Surrogate-model predictions

## litharge-type SnO, interstitial W atom, q = +2
estimated r2SCAN results
migration barrier: 1.39 eV

## ZnTe, interstitial Ru atoms in charge state +1, zinc-blende
ML-predicted r2SCAN results
migration barrier: 0.5 eV